Machine-learning estimates, not calculations

monoclinic SrBi2O4(100) deposited on orthorhombic Ag2O3(010) by ML-estimated r2SCAN+rVV10 -> work of separation 1 J/m²
Pm-3m YPt3(110) on Fm-3m VH2(111) by ML-estimated r2SCAN+rVV10 -> work of separation 3.1 J/m²
cubic V3Si(100) deposited on cubic LaNi2(100) by ML-estimated r2SCAN+rVV10 -> work of separation 3.5 J/m²
fcc Ag(110) deposited on tetragonal AlGaAs2(112) [zincblende (110)] by ML-estimated r2SCAN+rVV10 (remark: this method failed a lab check: work of separation) -> work of separation 1.1 J/m²
tetragonal Hf3Ge(100) deposited on D03 LaMg3(100) by ML-estimated r2SCAN+rVV10 -> work of separation 2.5 J/m²
tetragonal CuAl2(101) deposited on orthorhombic Sn2S3(001) by ML-estimated r2SCAN+rVV10 (remark: this method failed a lab check: work of separation) -> work of separation 0.9 J/m²
N-terminated ε-Fe2N-structured Ta2N(−12−11)/La(001) interface by ML-estimated r2SCAN+rVV10 (remark: this method has passed no lab check, and failed one on pairs that react) -> work of separation 2.6 J/m²
tetragonal PrOBr(001) deposited on orthorhombic BaCl2(100) by ML-estimated r2SCAN+rVV10 -> work of separation 0.3 J/m²
antiperovskite Ti3InN(111) deposited on hexagonal Ti(10-11) by ML-estimated r2SCAN+rVV10 -> work of separation 4.5 J/m²
Fm-3m La(111) on I41/amd HfSiO4(101) by ML-estimated r2SCAN+rVV10 (remark: this method failed a lab check: work of separation) -> work of separation 1.8 J/m²
trigonal PtSe2(0001) deposited on tetragonal Hf2Ge(101) by ML-estimated r2SCAN+rVV10 -> work of separation 1.5 J/m²
antiperovskite Ti3InN(100) deposited on cubic RbAu(110) by ML-estimated r2SCAN+rVV10 (remark: this method failed a lab check: work of separation) -> work of separation 1.2 J/m²